Surrogate-model predictions

| Crystal | Functional | Remark | Result |
|---|---|---|---|
| Nb(110) deposited on CuAl2-structured Ta2Si(112) | ML-predicted r2SCAN+rVV10 | this method has passed no lab check, and failed one on pairs that react | interfacial cleavage energy 4.4 J/m² |
| Al(001) deposited on Si3N4(10−10) (β-silicon nitride type) | ML-predicted r2SCAN+rVV10 | this method failed its lab check | interfacial cleavage energy 2.4 J/m² |
| cubic Mo3Al2C(110) on a trigonal BiPO4(10-10) substrate | ML-predicted r2SCAN+rVV10 | this method failed a lab check: work of separation | work of separation (WoS) 1.9 J/m² |
| cubic YB6(110) on a cubic Nb(110) substrate | ML-predicted r2SCAN+rVV10 | - | work of separation (WoS) 4.3 J/m² |
| P212121 Ag2SiO3(001) on Pnma PbBi2S4(001) | ML-predicted r2SCAN+rVV10 | - | work of separation (WoS) 1.1 J/m² |
| orthorhombic Rb2Se3(110) on a rhombohedral Ba2NF(0001) substrate | ML-predicted r2SCAN+rVV10 | - | work of separation (WoS) 0.5 J/m² |
| NiAl(110) deposited on anti-rutile-structured Ti2N(101) | ML-predicted r2SCAN+rVV10 | this method has passed no lab check, and failed one on pairs that react | interfacial cleavage energy 2.8 J/m² |
| P63/mmc Ti(0001) on Fm-3m NdSe(100) | ML-predicted r2SCAN+rVV10 | - | work of separation (WoS) 2.1 J/m² |
| tetragonal HfSiO4(100) on a cubic TiNiSn(110) substrate | ML-predicted r2SCAN+rVV10 | - | work of separation (WoS) 1.7 J/m² |
| tetragonal Ta3B2(100) on an orthorhombic YSi(111) substrate | ML-predicted r2SCAN+rVV10 | - | work of separation (WoS) 3.2 J/m² |
| RuAl(110) deposited on In2O3(11−20) (corundum type) | ML-predicted r2SCAN+rVV10 | this method failed a lab check: a work of adhesion's change between two substrates | interfacial cleavage energy 2.5 J/m² |
| tetragonal NbIr(110) on a cubic NdTe(100) substrate | ML-predicted r2SCAN+rVV10 | - | work of separation (WoS) 2.4 J/m² |
| cubic Co(100) on a rhombohedral RbDyO2(0001) substrate | ML-predicted r2SCAN+rVV10 | this method failed a lab check: work of separation | work of separation (WoS) 0.4 J/m² |
| cubic Co2MnSi(110) on a tetragonal Cr5B3(001) substrate | ML-predicted r2SCAN+rVV10 | - | work of separation (WoS) 5.2 J/m² |
| Sb(0001) deposited on β-NaFeO2-structured MgSiN2(100) | ML-predicted r2SCAN+rVV10 | this method failed its lab check | interfacial cleavage energy 0.8 J/m² |
| orthorhombic IrSi(101) on a tetragonal MnAl(001) substrate | ML-predicted r2SCAN+rVV10 | - | work of separation (WoS) 3.7 J/m² |
| Cmce KO(111) on R3m MoS2(0001) | ML-predicted r2SCAN+rVV10 | - | work of separation (WoS) 0.3 J/m² |
| cubic LaB6(111) on a rhombohedral Ti5Al2C3(0001) substrate | ML-predicted r2SCAN+rVV10 | - | work of separation (WoS) 3.6 J/m² |
| Fm-3m ThP(100) on Fm-3m CoSi2(110) | ML-predicted r2SCAN+rVV10 | - | work of separation (WoS) 2.2 J/m² |
| I4/mcm CoSn2(100) on Fddd TiGe2(111) | ML-predicted r2SCAN+rVV10 | - | work of separation (WoS) 1.6 J/m² |
| trigonal TiTe2(0001) on an orthorhombic YSi(010) substrate | ML-predicted r2SCAN+rVV10 | - | work of separation (WoS) 1.4 J/m² |
| cubic ScPd3(111) on a rhombohedral Y2C(0001) substrate | ML-predicted r2SCAN+rVV10 | - | work of separation (WoS) 3.1 J/m² |
| Au(001) on Zr-ended SrZrO3(101) (orthorhombic perovskite structure) | ML-predicted r2SCAN+rVV10 | this method failed a lab check: a work of adhesion's change between two substrates | interfacial cleavage energy 1.1 J/m² |
| monoclinic Ni3Sn4(20-1) on an orthorhombic CaAg(010) substrate | ML-predicted r2SCAN+rVV10 | - | work of separation (WoS) 1.8 J/m² |